Estimated by a model fitted to DFT

At the surrogate r2SCAN+rVV10 level, a CrN (100) [Fm-3m]/MgSiAs2 (101) [I-42d] stack shows a work of separation W_sep of 1.03 J m⁻².